Surrogate-model predictions

Crystal, Theory, Remark, Work of separation [J/m²]
cubic NiAl(110)/monoclinic TaSb2(001) interface, estimated r2SCAN+rVV10, -, 2.84
MoSi2-type TaNi2(001)/tetragonal RbAlF4(001) interface, estimated r2SCAN+rVV10, this method failed a lab check: work of separation, 0.2